Values estimated by a neural network:

When a-SiO2/(Ac,La)O_x/a-HfO2 (Ac:La = 50:50 in the interlayer) is calculated with ML-r²SCAN (remark: a learned potential made the glass; this method failed a lab check; the HfO2 is largely crystalline), the V_th shift is -0.63 V.

When a-SiO2/(Al,Tl)O_x/a-HfO2 (Al:Tl = 75:25 in the interlayer) is calculated with ML-r²SCAN (remark: a learned potential made the glass; this method failed a lab check; the HfO2 is largely crystalline), the V_th shift is -0.31 V.

When a-SiO2/(Pb,Cs)O_x/a-HfO2 (Pb:Cs = 75:25 in the interlayer) is calculated with ML-r²SCAN (remark: a learned potential made the glass; this method failed a lab check; the HfO2 is largely crystalline), the V_th shift is -1.33 V.

When a-SiO2/(B,Bi)O_x/a-HfO2 (B:Bi = 75:25 in the interlayer) is calculated with ML-r²SCAN (remark: a learned potential made the glass; this method failed a lab check; the HfO2 is largely crystalline), the V_th shift is -0.45 V.

When a-SiO2/(Cs,Ta)O_x/a-HfO2 (Cs:Ta = 75:25 in the interlayer) is calculated with ML-r²SCAN (remark: a learned potential made the glass; this method failed a lab check; the HfO2 is largely crystalline), the V_th shift is -1.68 V.

When a-SiO2/(P,Sr)O_x/a-HfO2 (P:Sr = 75:25 in the interlayer) is calculated with ML-r²SCAN (remark: a learned potential made the glass; this method failed a lab check; the HfO2 is largely crystalline), the V_th shift is -0.62 V.

When a-SiO2/(Ba,Sc)O_x/a-HfO2 (Ba:Sc = 50:50 in the interlayer) is calculated with ML-r²SCAN (remark: a learned potential made the glass; this method failed a lab check; the HfO2 is largely crystalline), the V_th shift is -0.87 V.

We ran ML-r²SCAN on amorphous SiO2/HfO2 with an oxide layer of 50% La and 50% Tl, at 3.6×10¹⁴ cations/cm² (remark: a learned potential made the glass; this method failed a lab check; the HfO2 is largely crystalline) and found that its V_th shift is -0.92 V.

When a-SiO2/(In,Nd)O_x/a-HfO2 (In:Nd = 50:50 in the interlayer) is calculated with ML-r²SCAN (remark: a learned potential made the glass; this method failed a lab check; the HfO2 is largely crystalline), the V_th shift is -0.38 V.

When a-SiO2/(P,Zr)O_x/a-HfO2 (P:Zr = 50:50 in the interlayer) is calculated with ML-r²SCAN (remark: a learned potential made the glass; this method failed a lab check; the HfO2 is largely crystalline), the V_th shift is -0.29 V.

When amorphous SiO2/HfO2 with an oxide layer of Bi is calculated with ML-r²SCAN (remark: a learned potential made the glass; this method failed a lab check; the HfO2 is largely crystalline), the V_th shift is -0.72 V.

When a-SiO2/(Sn,Ta)O_x/a-HfO2 (Sn:Ta = 75:25 in the interlayer) is calculated with ML-r²SCAN (remark: a learned potential made the glass; this method failed a lab check; the HfO2 is largely crystalline), the V_th shift is -0.09 V.

We ran ML-r²SCAN on a-SiO2/(Mg,Y)O_x/a-HfO2 (Mg:Y = 50:50 in the interlayer) (remark: a learned potential made the glass; this method failed a lab check; the HfO2 is largely crystalline) and found that its V_th shift is -0.37 V.

We ran ML-r²SCAN on a-SiO2/(Yb,Sr)O_x/a-HfO2 (Yb:Sr = 75:25 in the interlayer) (remark: a learned potential made the glass; this method failed a lab check; the HfO2 is largely crystalline) and found that its V_th shift is -0.53 V.

When a-SiO2/(Y,In)O_x/a-HfO2 (Y:In = 75:25 in the interlayer) is calculated with ML-r²SCAN (remark: a learned potential made the glass; this method failed a lab check; the HfO2 is largely crystalline), the V_th shift is -0.33 V.

When a stack with Ir oxide between amorphous SiO2 and amorphous HfO2 at a coverage of 3.6×10¹⁴ cations/cm² is calculated with ML-r²SCAN (remark: a learned potential made the glass; this method failed a lab check; the HfO2 is largely crystalline), the V_th shift is -0.36 V.

When a-SiO2/(Po,Zr)O_x/a-HfO2 (Po:Zr = 75:25 in the interlayer) is calculated with ML-r²SCAN (remark: a learned potential made the glass; this method failed a lab check; the HfO2 is largely crystalline), the V_th shift is -0.78 V.

When a-SiO2/(Sr,Tc)O_x/a-HfO2 (Sr:Tc = 50:50 in the interlayer) is calculated with ML-r²SCAN (remark: a learned potential made the glass; this method failed a lab check; the HfO2 is largely crystalline), the V_th shift is -0.73 V.

When amorphous SiO2/HfO2 with an oxide layer of 75% B and 25% U is calculated with ML-r²SCAN (remark: a learned potential made the glass; this method failed a lab check; the HfO2 is largely crystalline), the V_th shift is -0.26 V.

When a-SiO2/(La,P)O_x/a-HfO2 (La:P = 75:25 in the interlayer) is calculated with ML-r²SCAN (remark: a learned potential made the glass; this method failed a lab check; the HfO2 is largely crystalline), the V_th shift is -0.56 V.

We ran ML-r²SCAN on amorphous SiO2/HfO2 with an oxide layer of 50% Ga and 50% Eu (remark: a learned potential made the glass; this method failed a lab check; the HfO2 is largely crystalline) and found that its V_th shift is -0.21 V.

We ran ML-r²SCAN on a-SiO2/(Te,Yb)O_x/a-HfO2 (Te:Yb = 50:50 in the interlayer) (remark: a learned potential made the glass; this method failed a lab check; the HfO2 is largely crystalline) and found that its V_th shift is -0.45 V.

When amorphous SiO2/HfO2 with an oxide layer of 75% Zr and 25% Sc is calculated with ML-r²SCAN (remark: a learned potential made the glass; this method failed a lab check; the HfO2 is largely crystalline), the V_th shift is -0.09 V.

When a-SiO2/(Sc,In)O_x/a-HfO2 (Sc:In = 75:25 in the interlayer) is calculated with ML-r²SCAN (remark: a learned potential made the glass; this method failed a lab check; the HfO2 is largely crystalline), the V_th shift is -0.11 V.